{"formula": "film of NbCrN on Cd2SeTe(001)", "xc": "ML-r²SCAN with HSE06 band edges", "remark": "this method failed a lab check", "electron barrier [eV]": 0.0}
{"formula": "film of Nb3Sn on ZnO(000-1)", "xc": "ML-r²SCAN with HSE06 band edges", "remark": "this method failed a lab check", "electron barrier [eV]": 0.2}
{"formula": "BeCo on 6H-SiC(0001)", "xc": "ML-r²SCAN with HSE06 band edges", "remark": "this method failed a lab check", "electron barrier [eV]": 0.9}
{"formula": "Rh2Sn on O-terminated diamond(001)", "xc": "ML-r²SCAN with HSE06 band edges", "remark": "this method failed a lab check", "electron barrier [eV]": 2.9}
{"formula": "film of NbAu2 on AlN(0001)", "xc": "ML-r²SCAN with HSE06 band edges", "remark": "this method failed a lab check", "electron barrier [eV]": 2.5}
{"formula": "TaRh3 on ZnO(000-1)", "xc": "ML-r²SCAN with HSE06 band edges", "remark": "this method failed a lab check", "electron barrier [eV]": 0.1}
{"formula": "film of Pd3B on ZnO(0001)", "xc": "ML-r²SCAN with HSE06 band edges", "remark": "this method failed a lab check", "electron barrier [eV]": 0.2}
{"formula": "film of RhGe on GaN(10-10)", "xc": "ML-r²SCAN with HSE06 band edges", "remark": "this method failed a lab check", "electron barrier [eV]": 1.1}